Pm-3m ScPd3(100) on R-3m B6P(10-11) by ML-r2SCAN+rVV10 with HSE06 band edges (remark: this method failed a lab check) → electron barrier 1.63 eV
Sr3Pd8In [R3m] by ML-r²SCAN → bulk modulus 97 GPa
CsErCdTe₃ (cesium erbium cadmium telluride) [P1̄], N-for-Te substitution (N(Te)) by ML-r2SCAN+rVV10 with HSE06 band edges (remark: further charges may be stable; 4f levels left out) → transition level above valence band (0/-1) 0.21 eV
AlSb(001) with a Ta₅B₆ overlayer by ML-r²SCAN → interface energy 1.63 J/m²
Bi(0001) on BeO(11−20) (wurtzite structure) by ML-r2SCAN+rVV10 with HSE06 band edges → electron barrier 5.10 eV
interface between MoAu₃ and SiO₂ by ML-r²SCAN (remark: a learned potential made the glass) → unrelaxed work of separation 0.11 J/m²
amorphous As26S39Se35 by an ML model of a learned potential → density 3.40 g/cm³
Na2Li5P2RhS10 [I-42m] by ML-r²SCAN → static dielectric constant 9.3
intermetallic LaCuBi₂ [P4/nmm] by ML-r2SCAN+rVV10 → estimated band gap 0.00 eV
amorphous Te61Ta39 oxide by ML-r2SCAN+rVV10 (remark: a learned potential made the glass) → density 6.30 g/cm³
CaSe(100) (Fm3̄m) with a K₂S₃(010) (Cmc2₁) overlayer by ML-r2SCAN+rVV10 (remark: this method failed a lab check) → work of separation 0.49 J/m²
Ni(001) bonded to Mo₂C(111) (ζ-Fe2N type) by ML-r2SCAN+rVV10 (remark: this method failed a lab check) → work of separation 4.08 J/m²
Ni₉SiAs₂ [I4/mmm] by ML-r²SCAN → estimated band gap 0.00 eV
Nb₀.₉Al₀.₁O₂.₄/1L-MoS₂ gate stack by ML-r2SCAN with hybrid band edges (remark: a learned potential made the glass; this method failed a lab check) → electron barrier 0.43 eV
Zr2TmNi2 [P4/mbm], (201) surface by ML-r²SCAN → surface energy 1.62 J/m2
As₂Pb₃Se₆O₂₃ [P1̄] by ML-HSE06 → estimated band gap 4.55 eV
MgBe2AlP3 [P63mc] by ML-r²SCAN → electronic permittivity by r2SCAN 8.7
intermetallic Hf₃WAl₈ [R3m], (112̄0) slab by ML-r²SCAN → work function 4.30 eV
PbSc2(SeO3)4 [P1] by ML-r²SCAN → formation energy -1.73 eV/atom
Li₂SiSe₃ [Cmc2₁] by ML-r2SCAN+rVV10 → hole mass 1.15 m_e
bilayer TiSnTe by ML-r2SCAN+rVV10 (remark: this method failed a lab check) → work of separation 0.442 J/m²
Ga₂CrN₄ (gallium chromium nitride) [R3̄] by ML-r²SCAN → bulk modulus 177 GPa
interface between Al₃Pt and HfSiO₄ by ML-r²SCAN (remark: a learned potential made the glass) → unrelaxed work of separation 1.32 J/m²
In0.75Ga0.25As/GaSb on In0.3125Al0.6875As(110) by ML-HSE06 + spin-orbit coupling (remark: this method failed a lab check) → electron barrier from the first layer into the second 0.64 eV
Sr5Ga6O14 [P21/c], Ag on Ga's site by an ML model of the study of a defect (r2SCAN, against HSE06's band edges, with one trapped carrier's self-interaction removed) (remark: further charges may be stable) → defect's formation energy in mid-gap, under the growth that favours it 1.92 eV
Mg2TiO4 [Pbca], neutral O vacancy, O-rich by ML-r²SCAN → formation energy 6.27 eV
Y(0001) bonded to Ga-terminated Ti₂GaC(0001) (211 MAX type) by ML-r2SCAN+rVV10 (remark: this method failed a lab check) → work of separation 3.06 J/m²
AlNbO4 [P-1], interstitial O by ML-r2SCAN with HSE06 band edges (remark: further charges may be stable) → transition level above valence band (+1/0) 1.54 eV
ZnMnTeO6 [P42nm] by ML-r2SCAN+U → bulk modulus 200 GPa
amorphous Ag63Ta37 oxynitride with 40% N by ML-r2SCAN+rVV10 (remark: a learned potential made the glass) → formation energy -1.30 eV/atom
amorphous Nb₀.₇Zr₀.₁₉Li₀.₁₁O₂.₁₉ by ML-r2SCAN with HSE06's shift (remark: a learned potential made the glass; this method failed a lab check) → estimated Tauc gap 4.24 eV
Li5Sn2Bi [P-3m1] by ML-r²SCAN → mean linear thermal expansion at 300 K 28.0 ppm/K